At the ML-r²SCAN+rVV10 level, Ta₂Si (112) covered by Pd (001) (remark: this method failed a lab check) shows an interface separation energy of 5.00 J/m².
At the ML-r²SCAN+rVV10 level, LiCl (001) covered by Ni (111) (remark: this method failed a lab check) shows an interface separation energy of 0.48 J/m².
According to ML-r²SCAN+rVV10, Sn-ended CaSnO₃ (010) covered by CoAl (110) (remark: this method failed a lab check) has an interface separation energy of 2.24 J/m².
According to ML-r²SCAN+rVV10, Ta₂C (011̄2) covered by Cd (0001) (remark: this method failed a lab check) has an interface separation energy of 2.52 J/m².
At the ML-r²SCAN+rVV10 level, MoN-ended MoN (112̄0) covered by Cr (110) (remark: this method failed a lab check) shows an interface separation energy of 4.09 J/m².
At the ML-r²SCAN+rVV10 level, Nb₂C (011̄1) covered by Cu₃Au (111) (remark: this method failed a lab check) shows an interface separation energy of 3.13 J/m².
At the ML-r²SCAN+rVV10 level, TiAl-ended Ti₃AlC (001) covered by Ca (111) (remark: this method failed a lab check) shows an interface separation energy of 1.59 J/m².
At the ML-r²SCAN+rVV10 level, Ti-ended Ti₅Si₃ (101̄1) covered by Ce (111) (remark: this method failed a lab check) shows an interface separation energy of 2.96 J/m².